Formula, Symmetry, Case, Theory, Remark, Result
Li₃Mn₆NpPu₂, "C2/m, monoclinic", -, ML-r2SCAN+rVV10, -, predicted E_g (with SOC) 0.00 eV
tetragonal NdOBr(001)/rhombohedral CdCN₂(112̄0) heterojunction, -, -, ML-r2SCAN+rVV10 with HSE06 band edges, 4f levels left out, electron barrier from CdCN₂ into NdOBr -0.68 eV
In₀.₀₆₂₅Ga₀.₉₃₇₅As₀.₆₂₅Sb₀.₃₇₅/In₀.₆₈₇₅Al₀.₃₁₂₅As₀.₈₇₅P₀.₁₂₅ interface on GaAs(001), -, -, ML-HSE06 + spin-orbit coupling, -, predicted energy gap of In₀.₀₆₂₅Ga₀.₉₃₇₅As₀.₆₂₅Sb₀.₃₇₅ 0.78 eV
Ir₈Ta₃V, "Immm, orthorhombic", -, ML-r²SCAN, -, shear wave velocity 2.95 km/s
HfRu8Si7, R3, -, ML-r²SCAN, -, F_vib(100 K) 44.3 meV/atom
Ca3Y(BO3)3, R-3, -, ML-PBE0, -, ρ 3.32 g cm⁻³
Al₃CeDyIn₃, "Pm, monoclinic", -, ML-r²SCAN, -, ρ_0 × λ 21.9 ×10⁻¹⁶ Ω m²
Ga₂Ni₆Rh₃Tb₃Y₆, "C2, monoclinic", -, ML-r²SCAN, -, spectral reflectance R(λ) at 633 nm 56.3 %
Ca₃InLa₃O₁₅Rh₃, "Cmme, orthorhombic", at 300 K, ML-r²SCAN, -, frequency ω at which the normalized cumulative κ_L reaches 50% 54.8 cm-1
Eu(HCO₂)₃, "R3m, rhombohedral", -, ML-r²SCAN, -, electron effective mass for density of states calculations 11.1 m_e
Cmcm ScGe(001) on P42/mnm GeO2(100), -, -, ML-r2SCAN+rVV10, -, shortest nearest-neighbour distance across the interface 1.93 angstrom
GeIrO₆Sn, "C2/c, monoclinic", at 300 K, ML-r²SCAN, -, median heat-carrier MFP 78 nm
AgCu₂S₆Sc₃, "P31m, trigonal", -, ML-r2SCAN and PBEsol+U, -, frequency of the highest polar LO mode 393 cm-1
trigonal Te(101̄0) deposited on orthorhombic Ca₂SnO₄(101), -, -, ML-r2SCAN+rVV10, -, interface dipole 1.04 eV
Cl₂₄K₉Rb₂Tl, "C222₁, orthorhombic", -, ML-HSE, -, predicted min. direct gap 2.37 eV
Cu₂HfRh, "P4/mmm, tetragonal", -, ML-r²SCAN, -, C11 226 GPa